Surrogate-model predictions for materials that may not exist (not simulated directly):

With ML-r²SCAN+rVV10, we obtain for amorphous As27Ge11Te62 (remark: a learned potential made the glass) a formation energy of 0.1 eV atom⁻¹.

Calculations on a neutral vacancy on the Sr sublattice (VSr) in Sr₂PtHfO₆ in No. 14 (Sr-rich growth conditions) with ML-r2SCAN meta-GGA yield a defect formation enthalpy ΔH_f of 8.3 eV.

With ML-r2SCAN meta-GGA, we obtain for the (113) NiZn₂Sn surface in No. 123 a work function Φ of 4.4 eV.

With ML-r2SCAN meta-GGA, we obtain for a single manganese impurity atom in strontium (Sr) in No. 229 a ΔH_sol (elemental solute reference) of 0.9 eV.

Calculations on Al and In on each other's sites in Sr2AlIn2 in C2/m (charge: 0) with ML-r2SCAN meta-GGA yield a site-exchange energy for two neighboring atoms of 0.1 eV.

Calculations on Ba₂Na₆Ni₃SnSe₈Br₄ in No. 2 with ML-r2SCAN meta-GGA yield an isotope-pure κ_ph at room temperature, averaged over directions (BTE, r2SCAN) of 0.5 W m-1 K-1.

With ML-DD-RSH-CAM, we obtain for a Cl self-interstitial (Clᵢ) in VCl·H₂O in No. 63 (remark: further charges may be stable) a charge-state transition level (0/+1) referenced to the VBM of 2.0 eV.

With ML-r²SCAN+rVV10 with HSE06 band edges, we obtain for Fm-3m Co2MnGa(100) on F-43m HoAuSn(110) (remark: this method failed a lab check; 4f levels left out) a Schottky barrier Φ_n of 0.2 eV.